Learned estimates of DFT results for known or invented materials.

ML-r²SCAN+rVV10 and r²SCAN run on mercury gallium selenide HgGa2Se4 (space group No. 82) finished: highest electromechanical coupling constant K² (thickness mode) = 1.09 %
ML-r²SCANh run on Cu8AtGa15O32 (space group No. 12) finished: FM stabilisation energy against the most favourable competing order = -2 meV per magnetic atom